In place of calculations or measurements, all entries below give a machine-learned model's estimate of what the named method would yield. Some random noise has been added.

For reference, the ML-DFT-r2SCAN interfacial dopant segregation energy for a substitutional Sn atom placed at the a-Al<sub>2</sub>Mg<sub>2</sub>O<sub>5</sub>-on-Si(001) interface (remark: an idealized interface; a learned potential made the glass) is 0.0 eV.
Here the segregation energy (best interface site versus semiconductor bulk, negative values favour pile-up) for a substitutional Sn atom located at the Si(110)/Ti<sub>3</sub>Cu<sub>4</sub> boundary (remark: an idealized interface) is given by ML-DFT-r2SCAN as -1.09 eV.
We report the ML-DFT-r2SCAN interfacial dopant segregation energy for an interstitial Zn atom at the boundary between Si(001) and a film of RhGe (MnP type) (remark: an idealized interface) as -2.36 eV.
The segregation energy per dopant atom obtained with ML-DFT-r2SCAN for one Sc atom in an interstitial position at the interface that Si(001) forms with ZrIr<sub>2</sub> (remark: an idealized interface) is -1.8 eV.
The ML-DFT-r2SCAN data give the interfacial segregation energy (energy at the preferred interface site, taking the semiconductor interior as zero) for one Zr atom in an interstitial position at the buried interface of Pt<sub>2</sub>Si-covered Si(110) (remark: an idealized interface) as -1.9 eV.
The predicted segregation energy (minimum dopant energy over interface sites minus its energy within the semiconductor) for one P atom in place of a host Si atom where ScIr<sub>2</sub> meets SiGe(110) (remark: an idealized interface), using ML-DFT-r2SCAN, is -0.78 eV.
For a single Mg atom replacing Si at the interface that SiGe(110) forms with ScIr<sub>2</sub> (relaxed from COD 2310175) (remark: an idealized interface), the ML-DFT-r2SCAN bulk-to-interface transfer energy (dopant energy at the best interface site minus that in the semiconductor) is about -1.9 eV.
The ML-DFT-r2SCAN value of the dopant segregation energy (best interface site relative to the semiconductor interior, negative if the interface is preferred) for the TiOs/Si(111) interface with one vanadium atom in an interstitial position (remark: an idealized interface) is about -1.74 eV.
